Estimated by a model fitted to DFT

## monoclinic hafnium oxide, lanthanum–fluorine complex (La_Hf–F_i)
ML-HSE06 results
binding energy (positive if they attract) (La_Hf(-1) + F_i(-1) → La_Hf–F_i(-2)): 0.43 eV